Estimates, from a fitted model

For each compound: ML-estimated melting point [K]; ML-estimated highest phonon frequency [cm⁻¹]; ML-estimated bulk modulus [GPa]; ML-estimated volume per atom [Å³]; ML-estimated formation enthalpy [eV/atom]
CoCr: 1700 250 202 11.4 0.03
Sr3PdPb3F22: 850 590 38.5 14.8 -2.58
In13Gd3S24: 1300 340 70 22 -1.03